Compound, Symmetry, Case, Theory, Remark, Result
La2O3 (lanthanum sesquioxide), P3_121, (10-11) facet, ML-r2SCAN meta-GGA, -, IP 4.84 eV
Zr3Cu4Si2 on AlN(000-1), -, -, ML-r2SCAN with HSE06 band edges, this method failed a lab check, Schottky barrier height for electrons 1.88 eV
Pm-3m ScAl3(100) on Pmn21 Cu2ZnSiS4(010), -, -, ML-r2SCAN+rVV10 with HSE06 band edges, this method failed a lab check, Schottky barrier height for electrons 1.10 eV
Na2OsF7, C2/m, "(010) surface, from the bulk band edges", ML-HSE06 hybrid DFT, -, IP 8.46 eV
AgTa2Se4, Pmm2, -, ML-r2SCAN+rVV10, without LO-TO splitting, highest optical phonon frequency at Γ 265 1/cm
WMo2S6, P-6m2, -, ML-r2SCAN+rVV10, -, estimated bandgap energy 1.07 eV
YScO3, Pnma, -, ML-r2SCAN meta-GGA, -, estimated bandgap energy 5.12 eV
Amm2 BaTiO3(100) covered by Pnnm InS(010), -, -, ML-r2SCAN+rVV10 with HSE06 band edges, -, hole barrier from InS into BaTiO3 1.58 eV
Ge2SiAs3, C2/m, "H(i), growth conditions giving the lowest defect formation energy", ML-r2SCAN+rVV10 with HSE06 band edges, further charges may be stable, midgap formation energy 1.65 eV
Rb2Sc2Be6PoTe9, P2_1/c, -, ML-r2SCAN+rVV10, without LO-TO splitting, highest optical phonon frequency at Γ 568 1/cm
monolayer ZrS2 on Ag(111), -, -, ML-r2SCAN+rVV10, -, unrelaxed work of separation W_sep 0.85 J m-2
AlAs0.875Sb0.125/AlAs0.4375Sb0.5625 on InP(001), -, -, ML-HSE06 + spin-orbit coupling, this method failed a lab check, electron barrier from AlAs0.875Sb0.125 into AlAs0.4375Sb0.5625 0.29 eV
K3MnCoF10, Cmcm, -, ML-r2SCAN+U, -, estimated bandgap energy 2.12 eV
monolayer GaTe on AuAl2(111), -, -, ML-r2SCAN+rVV10, -, unrelaxed work of separation W_sep 0.44 J m-2
"film of AlRe on amorphous HfO2, with 7 interfacial O atoms per nm²", -, -, ML-r2SCAN meta-GGA, a learned potential made the glass, unrelaxed work of separation 3.30 J m-2
largely disordered Zr3Zn on amorphous Al2O3 with 4.5 O/nm² between them, -, -, ML-r2SCAN meta-GGA, a learned potential made the glass, unrelaxed work of separation 3.05 J m-2
a-Ni0.58H0.25C0.09N0.08 (ρ = 2.205 g/cm³), -, -, ML-r2SCAN+rVV10, a learned potential made the glass, energy of formation 0.21 eV/atom
Rb2Bi2US6, C2/m, "v(S)^{0}, sulfur chemical potential at its upper limit", ML-HSE06+D3, -, formation enthalpy 2.63 eV
"NaxAg1−xNbO3 (x = 0.5)/KNbO3 heterojunction, coherently strained to (001)-oriented NaTaO3", -, -, an ML model of a dielectric-dependent hybrid + spin-orbit coupling, this method failed a lab check, hole barrier from Na0.5Ag0.5NbO3 into KNbO3 0.86 eV
I-42d AgAlS2(103) on I-42d AgGaSe2(103), -, -, ML-r2SCAN+rVV10 with HSE06 band edges, -, hole barrier from AgAlS2 into AgGaSe2 -0.71 eV
Y2CH2, P-3m1, -, ML-r2SCAN meta-GGA, -, estimated bandgap energy 0.00 eV
MgLaNaTeSe2, Pbcm, -, ML-r2SCAN+rVV10, -, hole effective mass 0.76 mₑ
Si5O(PO4)6 (silicon oxide phosphate), R-3, "Co(Si), growth conditions giving the lowest defect formation energy", ML-r2SCAN with HSE06 band edges, further charges may be stable, midgap formation energy 0.88 eV
amorphous As3Se91Te6, -, -, ML-r2SCAN with HSE06's shift, a learned potential made the glass; this method failed a lab check, estimated optical band gap (Tauc) 1.31 eV